Estimates for ideal, clean interfaces

* film of I4/mmm In(101) on R-3m Bi(0001): ML-estimated r²SCAN+rVV10 W_sep 0.56 J m⁻²
* P63/mmc Be(0001) on I41/amd Sn(101): ML-estimated r²SCAN+rVV10 W_sep 1.39 J m⁻²
* film of I-4 Cu2ZnSnSe4(100) on Fm-3m RbF(100): ML-estimated r²SCAN+rVV10 W_sep 0.19 J m⁻²
* Fm-3m TaC(100) on P42/mnm IrO2(110): ML-estimated r²SCAN+rVV10 W_sep 2.88 J m⁻²
* I41/amd Mo2N(101) on Pm-3m MgAu(110): ML-estimated r²SCAN+rVV10 W_sep 2.91 J m⁻²
* film of P213 CoSi(111) on P63/mmc MnBi(10-10): ML-estimated r²SCAN+rVV10 W_sep 2.16 J m⁻²
* film of Pnma FeB(001) on I41md NbP(101): ML-estimated r²SCAN+rVV10 W_sep 3.17 J m⁻²
* film of Pm-3m AuZn(111) on P-3m1 SiTe2(01-11): ML-estimated r²SCAN+rVV10 W_sep 1.05 J m⁻²
* film of I4/mcm Co2B(101) on P-3m1 ZrS2(0001): ML-estimated r²SCAN+rVV10 (remark: this method failed a lab check: work of separation) W_sep 1.32 J m⁻²
* film of P6422 TaSi2(10-10) on R-3 Y6WO12(01-12): ML-estimated r²SCAN+rVV10 (remark: this method failed a lab check: work of separation) W_sep 1.96 J m⁻²
* film of P63/mmc WS2(0001) on Fm-3m Rb2Se(111): ML-estimated r²SCAN+rVV10 W_sep 0.25 J m⁻²
* film of Fm-3m Ir2P(110) on P-3m1 La2O2Se(0001): ML-estimated r²SCAN+rVV10 (remark: this method failed a lab check: work of separation) W_sep 1.12 J m⁻²
* Ca(111)/rutile-type MgF2(110) interface: ML-estimated r²SCAN+rVV10 (remark: this method failed a lab check: a work of adhesion's change between two substrates) W_sep 0.7 J m⁻²
* Fm-3m Ni(111) on Pmc21 ScAlN2(010) [wurtzite (10-10)]: ML-estimated r²SCAN+rVV10 (remark: this method failed a lab check: work of separation) W_sep 2.1 J m⁻²
* film of Pm-3m TiRe(100) on I-42d CaGeN2(001): ML-estimated r²SCAN+rVV10 (remark: this method failed a lab check: work of separation) W_sep 3.19 J m⁻²
* film of Fm-3m YH2(111) on Fd-3m LaRh2(111): ML-estimated r²SCAN+rVV10 W_sep 1.75 J m⁻²
* P63/mmc Ti(10-10) on P63/mmc Er(0001): ML-estimated r²SCAN+rVV10 W_sep 3.14 J m⁻²
* film of R-3m Ti8C5(0001) on Pm-3m LaPb3(111): ML-estimated r²SCAN+rVV10 W_sep 2.77 J m⁻²
* film of P6/mmm YSi2(11-20) on I4/mmm Ba2ZrO4(110): ML-estimated r²SCAN+rVV10 (remark: this method failed a lab check: work of separation) W_sep 1.12 J m⁻²
* film of Pm-3m NbRh3(100) on Pnma MoO3(100): ML-estimated r²SCAN+rVV10 (remark: this method failed a lab check: work of separation) W_sep 2.17 J m⁻²
* Pm-3n Nb3Te(111) on I4/m Ti4O5(101): ML-estimated r²SCAN+rVV10 W_sep 3.38 J m⁻²
* film of P63/mmc Dy(10-10) on Fm-3m NaCl(100): ML-estimated r²SCAN+rVV10 (remark: this method failed a lab check: work of separation) W_sep 0.38 J m⁻²
* film of P-6m2 GaSe(0001) on P-3m1 Nd2O3(0001): ML-estimated r²SCAN+rVV10 W_sep 0.38 J m⁻²
* film of Pm-3m ZrIr3(111) on Pm-3m VIr3(110): ML-estimated r²SCAN+rVV10 W_sep 4.88 J m⁻²
* Fm-3m TbAs(100) on Pm-3m SrHg(111): ML-estimated r²SCAN+rVV10 W_sep 1.14 J m⁻²
* P4/nmm HfSiS(001) on P6/mmm YGa2(11-20): ML-estimated r²SCAN+rVV10 W_sep 0.75 J m⁻²
* film of Fm-3m CoO(100) on P4/nmm CaHCl(001): ML-estimated r²SCAN+rVV10 W_sep 0.42 J m⁻²
* film of P4/mmm TiAl(110) on C2/m CuAl(10-1): ML-estimated r²SCAN+rVV10 W_sep 2.97 J m⁻²
* Ta(110)/tugarinovite-type WO2(111) interface: ML-estimated r²SCAN+rVV10 (remark: this method has passed no lab check, and failed one on pairs that react) W_sep 3.42 J m⁻²
* Ga(010)/Al-terminated 211 MAX-type Ti2AlC(0001) interface: ML-estimated r²SCAN+rVV10 (remark: this method has passed no lab check, and failed one on pairs that react) W_sep 2.01 J m⁻²
* film of Pm-3m ErMg(110) on Fd-3m La2Hf2O7(110): ML-estimated r²SCAN+rVV10 (remark: this method failed a lab check: work of separation) W_sep 1.25 J m⁻²
* film of Pm-3m VRh3(100) on Fm-3m InTe(111): ML-estimated r²SCAN+rVV10 W_sep 2.63 J m⁻²